Output of a DFT surrogate (not calculations)

[ML-HSE06+SOC] junction between InGaAs (In fraction 0.625) and InGaP (In fraction 0.8125) on a (001) GaAs substrate (remark: this method failed a lab check): conduction band lineup (second layer measured from the first layer) = 0.39 eV
[ML-HSE06+SOC] junction between InAlAs (In fraction 0.1875) and AlAsSb (Sb fraction 0.3125) on a (001) In0.5Ga0.5As substrate (remark: this method failed a lab check): conduction band lineup (second layer measured from the first layer) = 0.02 eV
[ML-HSE06+SOC] junction between Hg0.5Cd0.25Mg0.25Se and MgSTe (Te fraction 0.5625) on a (001) Hg0.625Mg0.375Se substrate (remark: this method failed a lab check): conduction band lineup (second layer measured from the first layer) = 1.72 eV
[ML-HSE06+SOC] junction between InGaP (In fraction 0.5) and ZnSSe (Se fraction 0.875) on a (110) GaAs substrate (remark: this method failed a lab check): conduction band lineup (second layer measured from the first layer) = -0.09 eV
[ML-HSE06+SOC] junction between In0.8125Al0.1875As0.4375Sb0.5625 and Al0.6875Ga0.3125As0.25Sb0.75 on a (001) Al0.5625Ga0.4375Sb substrate (remark: this method failed a lab check): conduction band lineup (second layer measured from the first layer) = 0.72 eV
[ML-HSE06+SOC] junction between ZnCdSe (Zn fraction 0.25) and Cd0.4375Mg0.5625S0.4375Se0.5625 on a (001) In0.8125Al0.1875As substrate (remark: this method failed a lab check): conduction band lineup (second layer measured from the first layer) = 0.56 eV
[ML-HSE06+SOC] junction between InAlAs (In fraction 0.6875) and InAlP (In fraction 0.625) on a (001) Al0.0625Ga0.9375Sb substrate (remark: this method failed a lab check): conduction band lineup (second layer measured from the first layer) = 0.48 eV
[ML-HSE06+SOC] junction between In0.0625Ga0.9375P0.3125Sb0.6875 and InAlAs (In fraction 0.25) on a (001) AlAs0.4375Sb0.5625 substrate (remark: this method failed a lab check): conduction band lineup (second layer measured from the first layer) = 0.15 eV